Surrogate-model predictions

Within ML-r2SCAN+rVV10, F-43m NiMnSb(100) on I4/mcm Ba3TiS5(001) (remark: this method failed a lab check: work of separation) is found to have a work of separation of 1.16 J/m².